{"formula": "Y₂RhGa₆", "sg": "P-3m1", "xc": "ML-r2SCAN", "unscreened plasma frequency [eV]": 4.15}
{"formula": "TiNb₂Ge₆", "sg": "I4₁/amd", "xc": "ML-r2SCAN", "unscreened plasma frequency [eV]": 3.15}
{"formula": "LaPd₄BiAs₂", "sg": "P4/mmm", "xc": "ML-r2SCAN", "unscreened plasma frequency [eV]": 4.30}
{"formula": "ScMg₁₆Al₁₂", "sg": "I-43m", "xc": "ML-r2SCAN", "unscreened plasma frequency [eV]": 3.97}
{"formula": "Fe₄RuIr₅", "sg": "P4/mmm", "xc": "ML-r2SCAN", "unscreened plasma frequency [eV]": 4.02}
{"formula": "NdFe2Sb12Ru2", "sg": "Im-3", "xc": "ML-r2SCAN", "unscreened plasma frequency [eV]": 1.41}
{"formula": "SrCuGa₆", "sg": "P4/mmm", "xc": "ML-r2SCAN", "unscreened plasma frequency [eV]": 5.46}
{"formula": "Ag₅GaSn", "sg": "C2/c", "xc": "ML-r2SCAN", "unscreened plasma frequency [eV]": 5.70}
{"formula": "CaPd4Ag2", "sg": "P42/mnm", "xc": "ML-r2SCAN", "unscreened plasma frequency [eV]": 4.06}
{"formula": "Y₆AuSb₂", "sg": "P-62m", "xc": "ML-r2SCAN", "unscreened plasma frequency [eV]": 2.08}
{"formula": "Ni₅Pd₂Si₂", "sg": "C2/m", "xc": "ML-r2SCAN", "unscreened plasma frequency [eV]": 3.92}
{"formula": "Ga₉Fe₅B₆Ir₁₂Pt₈", "sg": "Im-3m", "xc": "ML-r2SCAN", "unscreened plasma frequency [eV]": 2.24}
{"formula": "Y5Si5Ag", "sg": "I4/mmm", "xc": "ML-r2SCAN", "unscreened plasma frequency [eV]": 2.24}
{"formula": "Y₂Rh₆B", "sg": "Fm-3m", "xc": "ML-r2SCAN", "unscreened plasma frequency [eV]": 4.95}
{"formula": "MoIrZn2", "sg": "P4mm", "xc": "ML-r2SCAN", "unscreened plasma frequency [eV]": 4.94}
{"formula": "Ba₂Gd₃AlInCu₆", "sg": "Cmmm", "xc": "ML-r2SCAN", "unscreened plasma frequency [eV]": 2.85}